Estimates, from a fitted model

# ML-estimated enthalpy of formation ΔH_f [eV/atom]; ML-estimated volume per atom [Å³ per atom]
thorium diboride (ThB₂): -0.72, 13.6
PoI2: -0.22, 41
U₂GeH₄O₁₀: -2.24, 12.8
PaI₅: -1.01, 43
radium dichloride (RaCl₂): -2.93, 32
Rb₂U₂S₃O₁₆: -2.30, 15.2
ThSi₂O₆: -3.50, 13.2
U₀.₈₁Pu₀.₁₉O₂: -3.73, 13.7
U₂TlS₆: -1.31, 24
Th2AlH2.2S0.1: -0.59, 17.9